1. molybdite-type MoO₃(100)/CuPd(110) interface: ML-r2SCAN+rVV10 (remark: this method failed a lab check) work of separation 0.81 J/m²
2. Rb14Na2Si17C [Pc], (101) surface, from the bulk band edges: ML-r2SCAN ionization potential 2.47 eV
3. copper, dilute In solute: ML-r2SCAN heat of solution from its element 0.38 eV
4. Ga3InP4 [P-43m], B on P's site, in the growth that favours it most: ML-r2SCAN with HSE06 band edges (remark: further charges may be stable) formation energy with Fermi level in mid gap 2.27 eV
5. Ba₃B₆O₁₁(OH)₂ [Pc, #7]: ML-r2SCAN hole mass 11.5 m_e
6. SiO₂–crystalline Pt₃WC₄ interface: ML-r2SCAN (remark: a learned potential made the glass) unrelaxed work of separation 0.58 J/m²
7. In₂SiGe [Amm2, #38]: ML-r2SCAN predicted band gap 0.00 eV
8. film of Sr₀.₆Zr₀.₄O₁.₄ on GaN: ML-r2SCAN with hybrid band edges (remark: a learned potential made the glass; this method failed a lab check) electron barrier 1.67 eV
9. LiInSiO4 [Pnma]: ML-r2SCAN mean lattice thermal conductivity with one isotope of each element at 300 K by the Boltzmann equation in r2SCAN 4.0 W/(m K)
10. MnZn3Se4 [I-42m]: ML-HSEsol electronic permittivity 5.97
11. W₂Co₃Ga [P3̄m1, #164], (101̄4) surface plane: ML-r2SCAN adsorption energy of S by r2SCAN -2.96 eV
12. Mn5Si3-type Ti₅Si₃(101̄0)/Fe(110) interface: ML-r2SCAN+rVV10 (remark: this method failed a lab check) work of separation 4.28 J/m²
13. Li₃NbS₄ [Pnma, #62], (0 0 1) surface plane, from the bulk band edges: ML-r2SCAN+rVV10 ionization potential 6.30 eV
14. LuIn₂Ga₉N₁₂ [P4̄, #81], point defect V_{Ga}: ML-r2SCAN with HSE06 band edges (remark: further charges may be stable) transition level above valence band (0/-1) 1.48 eV
15. non-crystalline Si–Y–Al–O–N (27.7 at.% Si, 5.2 at.% Y, 4.1 at.% Al, 50.4 at.% O and 12.6 at.% N): ML-r2SCAN+rVV10 (remark: a learned potential made the glass) density 2.98 g/cm³
16. Ba₃(BO₃)(PO₄) [P6₃mc, #186]: ML-r2SCAN static dielectric constant 11.4
17. Ca₁₈As₁₁Br₃ [R3̄m, #166]: ML-r2SCAN+rVV10 electron effective mass 0.68 m_e
18. Sr0.5Ca0.5Zr0.75Hf0.25O3/K0.5Ag0.5NbO3 on SrTiO3(001): an ML model of a dielectric-dependent hybrid with spin–orbit coupling (remark: this method failed a lab check) electron barrier from the first layer into the second -2.67 eV
19. digallium selenide [I4₁/amd, #141]: ML-HSE06 predicted band gap 0.00 eV
20. Y₂Mg₂PtAuZn₂ [P4̄m2, #115]: ML-r2SCAN plasma frequency 5.23 eV
21. SiO₂–Ta₃Mg interface: ML-r2SCAN (remark: a learned potential made the glass; this method failed a lab check) effective work function 3.40 eV
22. yttrium ultraphosphate [C2/c, #15], point defect Hᵢ, in the growth limit that most favours this defect: ML-r2SCAN with HSE06 band edges (remark: further charges may be stable) formation energy with Fermi level in mid gap 1.41 eV
23. FrRu₂P₂ [P4/nmm, #129]: ML-r2SCAN plasma frequency 3.39 eV
24. Y₂Mg₄Be₁₂Al₇Ni₃ [P3̄m1, #164]: ML-r2SCAN shear modulus 83 GPa
25. non-crystalline Si₂₃.₉La₈.₅B₂.₈O₆₄.₈: ML-r2SCAN+rVV10 (remark: a learned potential made the glass) density 3.40 g/cm³
26. non-crystalline ZrSiAsTe (atomic ratio Zr:Si:As:Te = 13:13:12:62): ML-r2SCAN with HSE06's shift (remark: a learned potential made the glass; this method failed a lab check) predicted Tauc gap 0.95 eV
27. amorphous Ge25Sb9P37Te29: ML-r2SCAN with HSE06's shift (remark: a learned potential made the glass; this method failed a lab check) predicted Tauc gap 0.43 eV
28. C16H18F2N2MnO2S4 [P-1]: ML-r2SCAN+rVV10 formation energy -0.27 eV/atom
29. SnOBrH [C2/m]: ML-r2SCAN+rVV10, quasi-harmonic to first order mean linear thermal expansion at 300 K by r2SCAN 23.4 10⁻⁶/K
30. Pr₄Se₂SbS [P6̄m2, #187]: ML-r2SCAN plasma frequency 3.33 eV
31. CaZnS₂ [Cc, #9]: ML-r2SCAN electronic permittivity by r2SCAN 4.67
32. BaNbSbO6 [P-31c], Pb on Sb's site: ML-r2SCAN with HSE06 band edges (remark: further charges may be stable) transition level above valence band (0/-1) 1.45 eV